Surrogate-model predictions

crystal; theory; remark; separation work [J/m2]
orthorhombic platinum dioxide (010)/rhombohedral cesium dichloroiodide (101̄1); ML-estimated r2SCAN+rVV10; -; 0.99
tetragonal Pd₄Se (100)/rocksaline MgMoN₂ (101̄0); ML-estimated r2SCAN+rVV10; this method failed a lab check: work of separation; 2.35
hexagonal Pm (0001)/fcc nickel (100); ML-estimated r2SCAN+rVV10; -; 3.8
L10 platinum manganese (110)/hexagonal nickel antimonide (101̄0); ML-estimated r2SCAN+rVV10; -; 2.3
I4/mcm Fe2B(101) on I41md TaP(103); ML-estimated r2SCAN+rVV10; -; 3.07
hexagonal Hf₃Al₃C₅ (0001)/hcp thallium (101̄1); ML-estimated r2SCAN+rVV10; -; 1.63
orthorhombic SrCaSn (001)/orthorhombic calcium titanate (010); ML-estimated r2SCAN+rVV10; -; 1.36
fcc rhodium (111)/monoclinic tantalum diarsenide (201̄); ML-estimated r2SCAN+rVV10; -; 3.47
cubic magnesium sulfide (100)/cubic argon (111); ML-estimated r2SCAN+rVV10; -; 0.15
P21/c Ca3WO6(010) on Pna21 BiInO3(100); ML-estimated r2SCAN+rVV10; -; 2.12
hexagonal LaZn₅ (112̄1)/orthorhombic dicalcium stannide (100); ML-estimated r2SCAN+rVV10; this method failed a lab check: work of separation; 1.49
γ′-Cu₃Al (001)/cubic beryllium sulfide (110); ML-estimated r2SCAN+rVV10; this method failed a lab check: work of separation; 0.74